rhombohedral Mg3Ga2Te6 in R3 | ML-DFT-r2SCAN | electronic permittivity 6.52
monoclinic BaBe5Te6 in C2/m, K_Ba defect, growth conditions most conducive to defect formation | ML-r2SCAN+rVV10 with HSE06 band edges (remark: further charges may be stable) | formation energy with Fermi level in mid gap -0.49 eV
Zn12GaFe2Ag in Cm, (100) surface | ML-DFT-r2SCAN | work function 4.31 eV
CoSi2/InGaAs2 (001) interface | ML-DFT-r2SCAN | interface energy 1.61 J/m²
GaP/In0.25Al0.3125Ga0.4375As0.375P0.625 interface (substrate: GaAs(001)) | ML-HSE06 + spin-orbit coupling (remark: this method failed a lab check) | hole barrier from the first layer into the second 0.14 eV
film of cubic LiCl (100) on hexagonal BeO (0001)A | ML-r2SCAN+rVV10 (remark: this method failed a lab check) | work of separation 0.83 J/m²
orthorhombic Zr6Se5Zn in Immm | ML-DFT-r2SCAN | plasma frequency 3.34 eV
(001)-oriented tetragonal BaCa7W5O19 surface in P-42m | ML-DFT-r2SCAN | work function 1.73 eV
hexagonal indium antimonide (InSb) in P63mc, H_i defect | an ML model of the study of a defect (r2SCAN+rVV10, against HSE06's band edges) (remark: further charges may be stable) | defect's formation energy in mid-gap, under the growth that favours it 1.80 eV
Y5GaN6 in C2/m, interstitial N | ML-DFT-HSE06 (remark: further charges may be stable) | transition level above valence band (0/-1) 1.15 eV
triclinic C4H4Te2N2 in P-1, pair of N_Te and Te_N antisite defects, charge: 0 | ML-r2SCAN+rVV10 | energy to exchange two nearby atoms 2.32 eV
orthorhombic Y3Al15Ir2Pd4 in Imm2 | ML-DFT-r2SCAN | estimated band gap 0.00 eV
monoclinic Sm2OS2 in P21/c | ML-DFT-r2SCAN | electronic permittivity by r2SCAN 5.87
MnCoSi/AlGaAs2 (110) interface | ML-DFT-r2SCAN | interface energy 2.54 J/m²
triclinic KSbS in P1 | ML-DFT-r2SCAN | formation energy -0.79 eV per atom
tetragonal MgCu2Ge2 in I4/mmm | ML-r2SCAN, quasi-harmonic to first order | mean linear thermal expansion at 300 K by r2SCAN 18.6 10⁻⁶/K